Q: What does ML-r2SCAN give for amorphous Fe47B47Cr6 (remark: a learned potential made the glass)?
A: The ΔE_form is 0.0 eV per atom.

Task: estimate the ML-r²SCAN+rVV10 result for P63mc ZnO(10-10) on I41md TaAs(001), fit 3 (remark: this method failed a lab check).
Answer: work of separation (WoS) 3.2 J/m²

Task: estimate the ML-r2SCAN result for Mo2O5F2 (space group Cm).
Answer: electronic dielectric constant 4.1

Q: What does ML-HSE06 give for Sr3V4O12F2 (space group C2/c)?
A: The predicted band-gap energy is 4.7 eV.

Q: What does ML-r²SCAN+rVV10 with HSE06 band edges give for Ni(001) on Ca-ended CaTiO3(010) (orthorhombic perovskite structure)?
A: The barrier height ΦBn is 1.0 eV.

Q: What does ML-HSE06 with spin–orbit coupling give for GaN/In0.0625Al0.5Ga0.4375N on Al0.1875Ga0.8125N(10−10) (remark: this method failed a lab check)?
A: The VBO (GaN relative to In0.0625Al0.5Ga0.4375N) is 0.3 eV.

Q: What does ML-r2SCAN give for a neutral Y vacancy in YRu2Si2 (space group I4/mmm) (Y-rich)?
A: The E_form is 5.2 eV.

Q: What does ML-r²SCAN+rVV10 with HSE06 band edges give for Cmc21 Gd3GaO6(110) on F-43m SiC(110) (remark: 4f levels left out)?
A: The VBO (Gd3GaO6 relative to SiC) is -1.9 eV.

Q: What does ML-HSE06 give for the (100) surface of CoVO4 (space group I-4) (from the bulk band edges)?
A: The ionization energy is 9.3 eV.

Task: estimate the ML-r2SCAN result for Hf2Rh3Si5 (space group C2/c).
Answer: predicted band-gap energy 0.0 eV

Q: What does ML-r²SCAN+rVV10 give for melt-quenched amorphous Al0.59Si0.35Hf0.06O1.705 (remark: a learned potential made the glass)?
A: The elastic modulus is 113 GPa.

Q: What does ML-r²SCAN+rVV10 give for melt-quenched amorphous In0.04Ge0.28Te0.21Se0.47 (remark: a learned potential made the glass)?
A: The elastic modulus is 19 GPa.

Q: What does ML-r²SCAN+rVV10 give for K6Hf2Ta3NbTe12 (space group P-6m2)?
A: The hole mass is 0.9 m_0.

Q: What does ML-r²SCAN+rVV10 give for BaO-terminated cubic perovskite-type BaZrO3 (001) with a Ba (110) overlayer (remark: this method failed a lab check)?
A: The interfacial cleavage energy is 0.7 J/m².

Q: What does ML-HSE06 give for C20H28Br2Ge8 (space group P-1)?
A: The predicted band-gap energy is 3.4 eV.

Q: What does ML-r2SCAN give for a dilute solid solution of rhodium in W?
A: The impurity solution energy relative to its pure element is 1.0 eV.

Q: What does ML-r2SCAN give for a neutral nitrogen vacancy defect in Mg2GaSbN4 (space group Pc) (N-rich)?
A: The E_form is 2.1 eV.

Task: estimate the ML-r²SCAN+rVV10 with HSE06 band edges result for I41md NbP(001) on Cmc21 Rb2Se3(010) (remark: this method failed a lab check).
Answer: barrier height ΦBn 0.2 eV

Q: What does ML-r2SCAN give for Sr4Pd3Cu (space group R32)?
A: The formation energy from the elements is -0.4 eV per atom.

Q: What does ML-r2SCAN give for HfZr2Ru5B2 (space group P4/mbm)?
A: The plasma energy is 3.4 eV.

Task: estimate the ML-r2SCAN result for Co3Cu5 (space group P4/nmm).
Answer: predicted band-gap energy 0.0 eV

Q: What does ML-r²SCAN, quasi-harmonic to first order give for Li4BePoS2 (space group P-1)?
A: The αV/3 at 300 K (r2SCAN) is 24 ×10⁻⁶ K⁻¹.

Task: estimate the ML-r2SCAN result for Ra3Sn(SO4)4 (space group Pm).
Answer: hole mass 8 m_0

Task: estimate the ML-r2SCAN result for the Zn–Bi exchange defect in Au5ZnBi (space group P4/mmm) (charge: 0).
Answer: energy cost of swapping two nearby atoms 0.8 eV